trigonal Fe$_{2}$Pd$_{7}$ in P$\bar{3}$1m, No. 162 | ML-r²SCAN | elastic shear modulus: 58 GPa
Al5Sn in Cmmm | ML-r²SCAN | elastic shear modulus: 20.7 GPa
rhombohedral ordered K$_{0.8}$Rb$_{1.2}$WSe$_{4}$ in R3m, No. 160 | ML-r2SCAN+rVV10 | elastic shear modulus: 7.6 GPa
Ti2VRh5 in Pbam | ML-r²SCAN | elastic shear modulus: 93 GPa
monoclinic Nb$_{2}$O$_{3}$Tm$_{3}$ in Cm, No. 8 | ML-r2SCAN+rVV10 | elastic shear modulus: 83 GPa
monoclinic C$_{2}$La$_{6}$Mg in C2/m, No. 12 | ML-r²SCAN | elastic shear modulus: 14.7 GPa
tetragonal NbO$_{2}$TlY in I4/mmm, No. 139 | ML-r²SCAN | elastic shear modulus: 45.7 GPa
orthorhombic BMg$_{2}$Zn in Cmcm, No. 63 | ML-r²SCAN | elastic shear modulus: 43.6 GPa
tetragonal AgGeInO$_{6}$Si in I4/mmm, No. 139 | ML-r²SCAN | elastic shear modulus: 55 GPa
orthorhombic Ba$_{2}$GeLa$_{2}$S$_{3}$ in Pmma, No. 51 | ML-r2SCAN+rVV10 | elastic shear modulus: 32.2 GPa
rhombohedral AgCu$_{4}$Ni$_{2}$ in R$\bar{3}$m, No. 166 | ML-r2SCAN+rVV10 | elastic shear modulus: 56 GPa
Co2Pd3Zn4 in I4/mmm | ML-r²SCAN | elastic shear modulus: 55 GPa